Surrogate-model predictions

Formula & Symmetry & Case & Theory & Pair binding energy (Ba_W^• + P_Se^× → (Ba_W–P_Se)^•, positive if bound) [eV] \\
\hline
2H-WSe2 & P63/mmc & Ba on W's site next to P on Se's site & surrogate HSE06 & 1.01 \\